# Estimates from a network trained on simulations (not simulated directly)

Formula & Symmetry & Case & Functional & Remark & Result \\
\hline
Si$_{0.75}$Ge$_{0.25}$/GaAs$_{0.875}$P$_{0.125}$ heterojunction on a (001) Si$_{0.5}$Ge$_{0.5}$ substrate & - & - & ML-HSE06 + SOC & this method failed a lab check & conduction band offset E$_{c}$(second layer) − E$_{c}$(first layer) 0.5 eV \\
Rb$_{3}$AuGa$_{2}$Sn$_{2}$ & P1, #1 & (010) surface plane & ML-r2SCAN+rVV10 & - & ionization energy 2.2 eV \\
NbS$_{2}$/1L-α-In$_{2}$Se$_{3}$ (tetrahedral In down) & - & - & ML-r2SCAN+rVV10 with HSE06 band edges & this method failed a lab check & n-type SBH 1.4 eV \\
SrPt$_{2}$Sb$_{2}$ & P4/nmm, #129 & (201) surface plane & ML-r²SCAN & - & E$_{vac}$ − E$_{F}$ 3.9 eV \\
CdGe(PO$_{4}$)$_{2}$ & P$\bar{3}$, #147 & - & ML-r²SCAN & - & formation enthalpy -2.1 eV atom⁻¹ \\
MgTa/amorphous HfO$_{2}$ & - & - & ML-r²SCAN & a learned potential made the glass & unrelaxed work of separation 2.0 J m⁻² \\
LiNbO$_{2}$ & Fm$\bar{3}$m, #225 & (110) surface plane & ML-r²SCAN & - & γ$_{surf}$ 1.4 J m⁻² \\
Al(111) on ZrO2(210) (polar orthorhombic hafnia structure) & - & - & ML-r2SCAN+rVV10 & this method failed a lab check & work of separation (WoS) 1.2 J m⁻² \\
Rh & Fm-3m & dilute Ag solute & ML-r²SCAN & - & solution energy E$_{sol}$ (elemental solute reference) 1.1 eV \\
Zr6AlSn & P4/mmm & - & ML-r²SCAN & - & K$_{0}$ 104 GPa \\
GeO$_{1.021}$N$_{0.653}$ glass & - & - & ML-r2SCAN+rVV10 & a learned potential made the glass & density (d) 4.4 g/cm³ \\
amorphous Ga56Si44 oxide & - & - & ML-r2SCAN with HSE06's shift & a learned potential made the glass; this method failed a lab check & estimated optical gap E$_{opt}$ from Tauc extrapolation 4.3 eV \\